Machine-learning estimates, not calculations

With ML-predicted HSE06, we obtain for a nearest-neighbor pair of lutetium at a titanium site and carbon replacing an oxygen atom in anatase (TiO2) (remark: shallow levels aren't counted) a +3/+1 transition level relative to the CBM (downward) of 0.47 eV.
Calculations on a complex of a P_O substitution and a K_i interstitial in hexagonal La2O3 with ML-predicted HSE06 (remark: shallow levels aren't counted) yield a +6/+4 thermodynamic level below the CBM of 3.25 eV.
With surrogate HSE06, we obtain for the F_O-Cu_i pair in θ-Al2O3 (remark: shallow levels aren't counted) a distance of the 0/-2 level below the conduction band of 0.1 eV.
Calculations on a nearest-neighbor pair of P on the Hf site and a Lu_Hf substitution in monoclinic HfO2 [P21/c] with estimated HSE06 (remark: shallow levels aren't counted) yield a charge transition level (+1/0) below the conduction band minimum of 5.13 eV.
Calculations on Be at a site normally held by Al and Al substituting for N on neighbouring sites in wurtzite AlN with surrogate HSE06 (remark: shallow levels aren't counted) yield a transition level below conduction band (+3/+1) of 3.01 eV.
With ML-HSE06, we obtain for In on Mg's site next to Se on O's site in rock-salt MgO (remark: shallow levels aren't counted) a depth of the +3/+2 level below the CBM of 6.28 eV.
Calculations on a vacancy of N next to interstitial Si in orthorhombic Si2N2O with surrogate HSE06 (remark: shallow levels aren't counted) yield a E_C − ε(+1/0) of 2.82 eV.
Calculations on Al on the In site next to a Na_In substitution in bixbyite In2O3 with estimated HSE06 (remark: shallow levels aren't counted) yield a charge transition level (+1/0) below the conduction band minimum of 1.98 eV.
With surrogate HSE06, we obtain for substitutional Na on the Si site adjacent to La substituting for Hf in zircon-type HfSiO4 (remark: shallow levels aren't counted) a -2/-3 thermodynamic level below the CBM of 4.36 eV.
Calculations on Cl at an As site next to an In_Ga substitution in zinc-blende GaAs [F-43m] with ML-predicted HSE06 (remark: shallow levels aren't counted) yield a transition level below conduction band (+2/0) of 0.46 eV.
With surrogate HSE06, we obtain for the K_Mo-Fe_i pair in bulk 2H-MoS2 (remark: shallow levels aren't counted) a transition level below conduction band (0/-1) of 1.03 eV.
With ML-estimated HSE06, we obtain for a complex of a Cd_Al substitution and a missing arsenic atom in zinc-blende AlAs (remark: shallow levels aren't counted) a depth of the +2/0 level below the CBM of 1.6 eV.
With surrogate HSE06, we obtain for the C_Zr-Ge_Zr complex in Hf0.5Zr0.5O2 in hafnia's polar orthorhombic form, with Hf and Zr in alternate (001) planes (remark: shallow levels aren't counted) a transition level below conduction band (0/-2) of 1.54 eV.
With estimated HSE06, we obtain for As on N's site next to C on N's site in h-BN (remark: shallow levels aren't counted) a +2/+1 transition level relative to the CBM (downward) of 5.38 eV.
With ML-estimated HSE06, we obtain for the first-neighbour pair formed by Pd substituting for Si and an extra Fe atom between lattice sites in c-Si (remark: shallow levels aren't counted) a charge transition level (+1/0) below the conduction band minimum of 0.68 eV.
With surrogate HSE06, we obtain for a Na atom occupying a Ga site paired with interstitial Li in wurtzite GaN [P63mc] (remark: shallow levels aren't counted) a +1/0 thermodynamic level below the CBM of 2.99 eV.